Estimates for ideal, clean interfaces

{"formula": "film of AgAuF4 (110) (I4/mcm) on MgAl2C2 (10-11) (P-3m1)", "xc": "ML-r2SCAN+rVV10", "separation work [J/m²]": 1.9}
{"formula": "film of TiW (110) (Fd-3m) [bcc (110)] on ZrSiO4 (100) (I41/amd)", "xc": "ML-r2SCAN+rVV10", "remark": "this method failed a lab check: work of separation", "separation work [J/m²]": 1.77}